Estimated by a model fitted to DFT

When the 1NN complex of Sc at a site normally held by W with the Ca-on-W substitution in bulk 2H-WSe2 is calculated with ML-HSE06, the complex binding energy, Ca_W(0) + Sc_W(-1) → Ca_W–Sc_W(-1) is 1.01 eV. We ran estimated r2SCAN on Ta migration by the interstitial mechanism in SnO (P4/nmm) (tetragonal, charge +3) and found that its long-range migration barrier is 1.19 eV. We ran surrogate r2SCAN on the 0 state of mobile interstitial Fe in GeO2 (P3121) (α-quartz) and found that its diffusion barrier is 0.41 eV. We ran estimated HSE06 on a complex of substitutional Re on the Hf sublattice and W replacing a Hf atom in monoclinic HfO2 (remark: shallow levels aren't counted) and found that its +1/0 level relative to the VBM is 3.7 eV. We ran surrogate HSE06 on Hf on In's site next to S on O's site in c-In2O3 and found that its complex binding energy for total charge +5 is -1.37 eV. We ran ML-predicted HSE06 on a complex of substitutional S on the Si sublattice and interstitial Co in diamond cubic Si (Fd-3m) and found that its reaction energy gain for S_Si(0) + Co_i(0) → S_Si–Co_i(0) is 0.98 eV. We ran ML-HSE06 on lanthanum substituting for aluminum next to interstitial nickel in α-Al2O3 and found that its binding energy of the neutral pair is 0.34 eV. When substitutional Ga on the Mg sublattice beside As in place of one O atom in rock-salt MgO is calculated with estimated HSE06, the binding energy (positive if they attract) (As_O(-1) + Ga_Mg(-1) → As_O–Ga_Mg(-2)) is 0.54 eV.